These calculated values have been blurred a little, so none is exact

[approximate HSE06] monoclinic HfO2 (space group P21/c), Al substituting for Hf as a nearest neighbour of one Lu atom in place of a host Hf atom (remark: the host may rearrange around Al_Hf–Lu_Hf(+1); a lower state of Al_Hf–Lu_Hf(+1) may be missing; the host may rearrange around Al_Hf(+1)): binding energy of the complex formed via Al_Hf(+1) + Lu_Hf(0) → Al_Hf–Lu_Hf(+1) = 1.41 eV